# Output of a DFT surrogate for known or invented materials

Calculations on C10H14Cl2N8O3 (space group P-1) with ML-r²SCAN+rVV10 yield an electron effective mass m* of 8 m0.
With ML-r2SCAN meta-GGA, we obtain for Sr₉Y₂O₁₂ (space group Cmmm, orthorhombic) an electron effective mass m* of 0.6 m0.
With ML-r²SCAN+rVV10, we obtain for Sb2GeS4 (space group R-3m) an electron effective mass m* of 0.25 m0.
Calculations on Li₂Ca₉Ga₆Fe₃N₁₅ (space group Pmna, orthorhombic) with ML-r2SCAN meta-GGA yield an electron effective mass m* of 4 m0.
With ML-r2SCAN meta-GGA, we obtain for ordered Sr₀.₇₅Ca₀.₂₅B₂O₄ (space group P2, monoclinic) an electron effective mass m* of 0.6 m0.
With ML-r²SCAN+U+rVV10, we obtain for Fe₂InBr₈ (space group Cm, monoclinic) an electron effective mass m* of 16 m0.
Calculations on Cs₂PtTeSe (space group Imm2, orthorhombic) with ML-r²SCAN+rVV10 yield an electron effective mass m* of 0.7 m0.
With ML-r2SCAN meta-GGA, we obtain for K₂Na₄P₆Pd₃ (space group Pna2₁, orthorhombic) an electron effective mass m* of 1.0 m0.
Calculations on C₇H₇N₃ (space group C2/c, monoclinic) with ML-r²SCAN+rVV10 yield an electron effective mass m* of 4 m0.
Calculations on SnH₁₂Pb₂I₉N₃ (space group P6₃mc, hexagonal) with ML-r2SCAN meta-GGA yield an electron effective mass m* of 0.5 m0.
With ML-r2SCAN meta-GGA, we obtain for Sr2NdUO6 (space group P21/c) an electron effective mass m* of 2.5 m0.
Calculations on PbBiO₂At (space group I4mm, tetragonal) with ML-r2SCAN meta-GGA yield an electron effective mass m* of 0.25 m0.